BaCoAg2Ge in P4/mmm, no. 123 by ML-r²SCAN → B_0 63 GPa
vanadium difluoride in Pnma, no. 62 by ML-r²SCAN+U → B_0 43.3 GPa